Every entry in this file is a machine-learned estimate of what the listed functional would return, not a calculated or measured result. Some random noise has been added.

As for the manganese-tungsten pair (Mn_Si–W_i) in Si, the association energy for neutral defects (positive = bound) with ML-predicted HSE comes out at about 2.2 eV.
Property: relaxed work of adhesion; system: the Ga(010)/WSi2(101) (molybdenum disilicide type) interface with 11.1 atoms of C per square nanometre (remark: not checked against measurements); ML-predicted r²SCAN value: 1.29 J/m2.
In this work, the bulk-to-interface segregation energy for one Sn atom in place of a host Si atom at the Si(001) face beneath a layer of ZrVSi (remark: an idealized interface) at the ML-predicted r²SCAN level is 0.0 eV.
ML-predicted HSE | a complex of a substitutional manganese atom and a substitutional platinum atom in elemental silicon (Si) | binding energy (positive if they attract) (between neutral defects) | 0.58 eV
Estimated association energy for neutral pair from neutral constituents (positive = bound) for a defect pair of Ru in an interstitial position and Co in an interstitial position in zincblende GaSb (ML-predicted HSE): about 1.5 eV.
ML-predicted HSE | a single As2V defect in Si-I after capturing a single O interstitial | trap binding energy (last interstitial only, all species neutral, positive if trapped) | about 2.9 eV
Note on a substitutional N atom at an interface site in the BaGe6 (relaxed from COD 4341768)/Si(110) stack (remark: an idealized interface): segregation energy (minimum dopant energy over interface sites minus its energy within the semiconductor) with ML-predicted r²SCAN is about -2.21 eV.
Within ML-predicted HSE, the binding energy Eb (neutral pair from neutral constituents, energy cost of separating the pair) for a defect pair of a substitutional Au impurity at the Ca site and a substitutional H impurity at the F site (Au(Ca)–H(F)) in fluorite calcium difluoride comes to 2.3 eV.
